At the ML-r2SCAN with HSE06 band edges level, C replacing O (CO) in orthorhombic zirconium tungsten phosphate (remark: further charges may be stable) shows a transition level above valence band (0/-1) of 3.25 eV.